Surrogate-model predictions

The Ca_Hf-Li_Hf pair in monoclinic HfO2 (P21/c) was studied in ML-estimated HSE06 (remark: shallow levels aren't counted), where its transition level above valence band (-1/-2) equals 1.58 eV.
Within surrogate HSE06, a complex of the Lu-on-Zn substitution and the Mn_Zn substitutional defect at nearest-neighbour separation in sphalerite ZnSe is found to have a binding energy with the Fermi level at the conduction band's bottom of 0.5 eV.
Within ML-estimated HSE06, Se on S's site next to interstitial Na in molybdenite (MoS2) (P63/mmc) is found to have a E_B (neutral) of -0.06 eV.
Within estimated r2SCAN, the +2 state of Cr atom at an interstitial site in GaN (wurtzite) is found to have an energy barrier for diffusion (excluding formation) of 1.49 eV.
Within ML-HSE06, a nearest-neighbor pair of a Ge atom occupying an In site and Ag replacing an In atom in bixbyite In2O3 (Ia-3) (remark: shallow levels aren't counted) is found to have a 0/-1 charge-state transition energy above the VBM of 1.17 eV.
The first-neighbour pair formed by a single S atom replacing O and the Cl-on-O substitution in anatase TiO2 was studied in ML-predicted HSE06, where its binding energy in the neutral charge state equals -0.02 eV.
The nearest-neighbour pair of As substituting for C and substitutional Sb on the C site in diamond was studied in ML-estimated HSE06, where its binding energy associated with As_C(0) + Sb_C(+1) → As_C–Sb_C(+1) equals -1.84 eV.
Within surrogate HSE06, the Ti_Ge-V_O complex in quartz-type GeO2 is found to have a binding energy (positive if they attract) (between neutral defects) of -0.41 eV.
Within ML-predicted HSE06, a nearest-neighbor pair of Ti substituting for Al and Ga on the N site in wurtzite AlN (remark: shallow levels aren't counted) is found to have a position of the -1/-2 level above the VBM of 5.12 eV.
Within estimated HSE06, a nearest-neighbor pair of Y at a Ca site and substitutional Br on the F sublattice in fluorite CaF2 (remark: shallow levels aren't counted) is found to have a E(+3/+2) − E_VBM of 0.87 eV.
Within estimated HSE06, a single Mo atom replacing W as a nearest neighbour of a single Nb atom replacing W in bulk 2H-WS2 is found to have a complex binding energy, Mo_W(0) + Nb_W(-1) → Mo_W–Nb_W(-1) of -0.17 eV.
A single Ca atom replacing Ga directly beside an interstitial K atom in 3C-GaP was studied in ML-HSE06, where its binding energy (Fermi level at the conduction band's bottom) equals 0.53 eV.
Within ML-estimated HSE06, a N_i interstitial beside a chlorine interstitial in 4H-SiC (remark: shallow levels aren't counted) is found to have a +2/+1 level below the conduction band minimum of 2.38 eV.
A Hf atom occupying a W site paired with an In atom occupying a W site in bulk 2H-WSe2 was studied in ML-predicted HSE06, where its fixed-charge binding energy (q = -4) equals -1.57 eV.
Zn on Si's site next to interstitial F in alpha-quartz SiO2 (P3221) was studied in ML-estimated HSE06, where its complex binding energy, Zn_Si(0) + F_i(+1) → Zn_Si–F_i(+1) equals 1.2 eV.
Within ML-estimated HSE06, the first-neighbour pair formed by a single Ga atom replacing B and one Sn atom in place of a host B atom in zinc-blende BAs is found to have a binding energy (positive if they attract) (Ga_B(0) + Sn_B(+1) → Ga_B–Sn_B(+1)) of -0.13 eV.
Within estimated HSE06, a vacancy of La next to interstitial Be in rhombohedral perovskite LaAlO3 is found to have a fixed-charge binding energy for v_La(-2) + Be_i(+2) → v_La–Be_i(0) of 2.67 eV.
The La_In-Li_In pair in InGaZnO4 (P2/m) (an ordered alloy) was studied in ML-predicted HSE06, where its binding energy with the Fermi level at mid-gap equals 0.21 eV.
The +2 state of the Sn interstitial in ZrO2 (P21/c) (monoclinic) was studied in ML-estimated r2SCAN, where its migration barrier equals 2.46 eV.
Within ML-estimated HSE06, Zr at a site normally held by Si adjacent to one C atom in place of a host Si atom in β-Si3N4 is found to have a charge-conserving binding energy for C_Si(-2) + Zr_Si(-2) → C_Si–Zr_Si(-4) of 1.23 eV.
Within ML-r2SCAN, vacancy-assisted Li on Si sites (with V_Si) in NiSi2 (Fm-3m) (fluorite-type) is found to have a migration barrier of 1.66 eV.
Within estimated HSE06, the Fe_Ga-Cl_i complex in beta-Ga2O3 is found to have a binding energy (positive if they attract) (Fe_Ga(-1) + Cl_i(-1) → Fe_Ga–Cl_i(-2)) of 0.23 eV.
Within ML-HSE06, migration of interstitial Cu in Al2O3 (C2/m) (θ-phase, charge +2) is found to have a long-range migration barrier of 0.28 eV.
C at an O site next to Mo on the Si site in HfSiO4 (I41/amd) was studied in surrogate HSE06 (remark: shallow levels aren't counted), where its +1/0 thermodynamic level (from VBM) equals 2.75 eV.